Approximate values from a learned model for materials that may not exist

Rh, dilute P solute / ML-DFT-r2SCAN / enthalpy of dissolution of the solute from its elemental form: -0.6 eV
hexagonal Ti (P63/mmc, hexagonal), dilute Zr solute / ML-DFT-r2SCAN / enthalpy of dissolution of the solute from its elemental form: 0.3 eV
Sn (I41/amd), dilute Zr solute / ML-DFT-r2SCAN / enthalpy of dissolution of the solute from its elemental form: 0.2 eV
Nb (P4132), dilute Zr solute / ML-DFT-r2SCAN / enthalpy of dissolution of the solute from its elemental form: 0.3 eV
alpha-Cr, dilute La solute / ML-DFT-r2SCAN / enthalpy of dissolution of the solute from its elemental form: 4.8 eV
hexagonal Cu (P63/mmc, hexagonal), dilute P solute / ML-DFT-r2SCAN / enthalpy of dissolution of the solute from its elemental form: 0.1 eV
hexagonal Ag (P63/mmc, hexagonal), dilute Cu solute / ML-DFT-r2SCAN / enthalpy of dissolution of the solute from its elemental form: 0.4 eV
rhombohedral Ga (R-3m, rhombohedral), dilute Au solute / ML-r2SCAN+rVV10 / enthalpy of dissolution of the solute from its elemental form: 0.2 eV
hexagonal Hf (P63/mmc, hexagonal), dilute Cu solute / ML-DFT-r2SCAN / enthalpy of dissolution of the solute from its elemental form: 0.7 eV
Si (Im-3m), dilute Ti solute / ML-DFT-r2SCAN / enthalpy of dissolution of the solute from its elemental form: 0.1 eV
Ru (P63/mmc), dilute V solute / ML-DFT-r2SCAN / enthalpy of dissolution of the solute from its elemental form: -0.7 eV
cubic Ir (Fm-3m, cubic), dilute Cr solute / ML-DFT-r2SCAN / enthalpy of dissolution of the solute from its elemental form: -0.9 eV
W (Im-3m), dilute S solute / ML-DFT-r2SCAN / enthalpy of dissolution of the solute from its elemental form: 2.8 eV
hexagonal Ni (P63/mmc, hexagonal), dilute Ag solute / ML-DFT-r2SCAN / enthalpy of dissolution of the solute from its elemental form: 1.2 eV
Re (Im-3m), dilute Fe solute / ML-DFT-r2SCAN / enthalpy of dissolution of the solute from its elemental form: 0.3 eV
Pd, dilute Sn solute / ML-DFT-r2SCAN / enthalpy of dissolution of the solute from its elemental form: -2.0 eV
hexagonal Zr (P63/mmc, hexagonal), dilute Ge solute / ML-DFT-r2SCAN / enthalpy of dissolution of the solute from its elemental form: -1.1 eV
cubic Fe (P4132, cubic), dilute Ti solute / ML-DFT-r2SCAN / enthalpy of dissolution of the solute from its elemental form: -0.4 eV
tetragonal Zn (I41/amd, tetragonal), dilute Ag solute / ML-DFT-r2SCAN / enthalpy of dissolution of the solute from its elemental form: 0.3 eV
rhombohedral Bi (R-3m, rhombohedral), dilute Nb solute / ML-r2SCAN+rVV10 / enthalpy of dissolution of the solute from its elemental form: 2.6 eV